Calculated results with some random noise added

Compound	Symmetry	System	Method	Transition level above valence band (+2/0) [eV]
monoclinic ZrO2	P21/c	N on O's site next to interstitial H	approximate HSE06	2.02